Please note that all values here are machine-learned estimates of the indicated method's results, not actual calculations or measurements. Some random noise has been added.

The ML-predicted HSE06 functional places the binding energy (neutral pair relative to its separate neutral parts, positive if bound) for interstitial Ru with Sc at an interstitial site as its nearest neighbour in ZrO2 (P21/c) at about 0.97 eV.
For an overlayer of In(101) on MoSi-ended A15-type Mo3Si(001) with C at 11.8 atoms per nm² at the buried interface (remark: this method has passed no lab check, and failed one on pairs that react), we find the ML-predicted r2SCAN+rVV10 separation energy per unit area (after relaxation, impurity kept on the side that minimizes the energy) to be 0.71 J/m².
ML-predicted r2SCAN predicts the solute segregation energy (energy with the dopant at its preferred interface site less that with it in the semiconductor) for a single Cr interstitial at the boundary between Si(001) and a film of Pd3B (remark: an idealized interface) to be -2.0 eV.
For the nearest-neighbour configuration of Br substituting for O and the Pt_i defect in In2O3 (remark: all defects neutral), ML-predicted HSE06 gives the defect-defect binding energy as 0.2 eV.
The entry for the H_i defect and an extra vanadium atom between lattice sites in adjacent positions in the GaSb (F-43m) lattice records the ML-predicted HSE06 neutral complex binding energy as 2.1 eV.
Using ML-predicted r2SCAN+rVV10, we find that the relaxed separation work (lower of the values for leaving the impurity on the film or on the substrate) for the Cu(111)/MoSi-ended A15-type Mo3Si(001) interface after the addition of a sheet density of 5.3e14 O atoms per cm² (remark: this method has passed no lab check, and failed one on pairs that react) is 2.2 J/m².
With the ML-predicted HSE06 functional, the complex binding energy (sum of the two neutral formation energies minus that of the neutral pair) for the 1NN complex of the Mo monovacancy with Mg at a site normally held by Mo in bulk 2H-MoS2 works out to 0.2 eV.
The short answer is that the ML-predicted HSE06 incremental binding energy (separate cluster and interstitial minus the combined complex, all neutral) for the B_i defect trapped by a dopant-vacancy complex of composition AlV in germanium is about 4.92 eV.
Going by ML-predicted r2SCAN, the dopant segregation energy (best interface site relative to the semiconductor interior, negative if the interface is preferred) for the ZrSi/Si(110) heterointerface hosting Mg occupying one Si site (remark: an idealized interface) should be -2.18 eV.
Checked the ML-predicted r2SCAN interfacial work of separation for molybdenum disilicide-type WSi2(110) covered first with 5.7 atoms of H per square nanometre and then with Pb(001) (remark: not checked against measurements) and got 0.7 J/m².
This section concerns an interstitial Sc atom at the junction of IrO2 (rutile type) and Si(110) (remark: an idealized interface), whose segregation energy per dopant atom in ML-predicted r2SCAN is about -3.6 eV.
Our ML-predicted HSE06 estimate of the pair binding energy (energy of the isolated neutral defects minus that of the neutral pair) for Br substituting for O and a single S atom replacing O in adjacent positions in the tetragonal SrTiO3 lattice is about 0.29 eV.
For a system consisting of substitutional Re on the Ge site adjacent to the Pd interstitial in germanium, the ML-predicted HSE06 binding energy (drop in energy from two distant neutral defects to one neutral pair) is 1.3 eV.
As for one Zn atom in place of a host Cd atom immediately neighbouring a single Nb interstitial in zinc-blende CdTe, the neutral-pair binding energy (positive when the pair is more stable than its separate neutral parts) with ML-predicted HSE06 comes out at about 1.22 eV.
If you need the segregation energy (negative when the best interface site is more stable than a site inside the semiconductor) for one Cr atom in an interstitial position at the junction of Nb and Si(110) (remark: an idealized interface), ML-predicted r2SCAN gives -2.6 eV.
In ML-predicted HSE06, the neutral-pair binding energy (positive when the pair is more stable than its separate neutral parts) associated with an added Sc atom on top of the layer in the first coordination shell of Sb substituting for S in monolayer WS2 is about 1.7 eV.
For Ba(110) bonded to rock salt-type VC(110) with 8.3e14 atoms/cm² of F in between (remark: not checked against measurements), the separation energy per unit area (after relaxation, impurity kept on the side that minimizes the energy) at the ML-predicted r2SCAN level of theory is 1.61 J/m2.
For the segregation energy for the Fe_i defect at the Ge(001) face beneath a layer of Zr2Si (remark: an idealized interface), the ML-predicted r2SCAN value is -3.1 eV.
